# Output of a DFT surrogate for possibly hypothetical materials (not calculations)

formula & space group & method & solar-weighted absorptance of an optically thick sample [%] \\
\hline
trigonal Sn$_3$Zr$_5$Hf$_{10}$Yb$_6$ & No. 156 & ML-r2SCAN+rVV10 & 43 \\